README: all listed values are machine-learned estimates of what the stated method would give and should not be cited as calculations or measurements. Some random noise has been added.

The binding energy (positive if they attract) (between neutral defects) obtained with ML-estimated HSE06 for the complex formed by P at the Ca position and Be at the Ca position in fluorite CaF2 is 1.1 eV.
If ML-estimated HSE06 is used for a carbon–tin defect pair (CO–SnAl) in rhombohedral lanthanum aluminate, the resulting binding energy (energy released on pairing) for neutral pair from neutral constituents is about 4.0 eV.
We report the ML-estimated HSE06 binding energy (positive if they attract) (between neutral defects) for the (Mg_W–Be_W) defect complex in 2H-WS2 (P6_3/mmc, hexagonal) as about 0.8 eV.
The binding energy (isolated defects minus complex) for neutral defects obtained with ML-estimated HSE06 for the copper-boron pair (Cu(i)–B(i)) in zinc-blende AsGa (F-43m, No. 216) is 1.0 eV.
What does ML-estimated HSE06 give for the pair binding strength (energy by which the neutral pair lies below its separate neutral constituents) of an extra hydrogen atom on the monolayer taken up by an empty Se lattice site in 1L WSe2? 2.4 eV.
In the case of S on O's site next to interstitial S in rutile GeO2 (P42/mnm), the binding energy (positive if they attract) (between neutral defects) from ML-estimated HSE06 is 0.41 eV.
In ML-estimated HSE06, the binding energy (positive if they attract) (between neutral defects) associated with the Pd_i-V_O associate in HfZrO4 (Pc, #7, an ordered alloy) is 2.55 eV.
According to ML-estimated HSE06, the association energy (neutral defects, > 0 is attractive) for the zinc–vacancy complex (ZnSi–VSi) in beta-Si₃N₄ equals 3.5 eV.
We consider a nickel–hydrogen defect pair (Ni<sub>i</sub>–H<sub>F</sub>) in cubic CaF<sub>2</sub>, for which the ML-estimated HSE06 association energy for neutral pair from neutral constituents (positive means attraction) is 4.9 eV.
ML-estimated HSE06 | the aluminum–calcium complex (Al_i–Ca_Zr) in monoclinic zirconia | binding energy (neutral defects, positive = bound) | about 6.5 eV
In this work, the binding energy (positive if they attract) (between neutral defects) for Au incorporated on the Al sublattice neighboring Au incorporated on the La sublattice in rhombohedral AlLaO3 at the ML-estimated HSE06 level is about 0.49 eV.
For the W_Al-Au_Al associate in alpha-alumina, the binding energy Eb for neutral pair from neutral constituents (energy released on pairing) expected from ML-estimated HSE06 is 2.74 eV.
The ML-estimated HSE06 number for the binding energy (positive if they attract) (between neutral defects) of the H_N–Bᵢ complex in alpha-GaN is about 1.5 eV.
ML-estimated HSE06 complex binding energy for neutral pair from neutral constituents (positive = bound) for B on Ce's site next to interstitial O in ceria (CeO2) (Fm-3m): 0.71 eV.
Modelling the carbon-on-S substitution in the first coordination shell of tellurium at a site normally held by S in 1L WS2 (remark: all defects neutral) with ML-estimated HSE06, one finds that the pairwise binding energy is 1.28 eV.
We report the ML-estimated HSE06 association energy for neutral pair from neutral constituents (> 0 is attractive) for Pt replacing Zr complexed with Se replacing O (Pt_Zr–Se_O) in monoclinic zirconia as 1.7 eV.
For reference, the ML-estimated HSE06 binding energy (positive if they attract) (between neutral defects) for C on Se's site next to N on Se's site in 2H-WSe2 (P63/mmc) is -0.01 eV.
Within ML-estimated HSE06, the E_bind (neutral defects, energy cost of separating the pair) for the C-Li pair (C(As)–Li(i)) in cubic BAs (F-43m, no. 216) comes to about 1.8 eV.
